ML estimates for possibly hypothetical materials (not simulated directly).

As(0001)–single-layer GaS interface by ML-r2SCAN+rVV10 => unrelaxed separation energy per unit area 0.22 J/m2
Ru(0001)–single-layer Bi₂Se₃ interface by ML-r2SCAN+rVV10 => unrelaxed separation energy per unit area 2.11 J/m2